Surrogate-model predictions

| Formula | Case | Method | Binding energy (attraction positive) for v_Hf(0) + Mn_i(+2) → v_Hf–Mn_i(+2) [eV] |
|---|---|---|---|
| monoclinic HfO2 | nearest-neighbour configuration of one Mn atom in an interstitial position and the Hf monovacancy | surrogate HSE06 | 4.97 |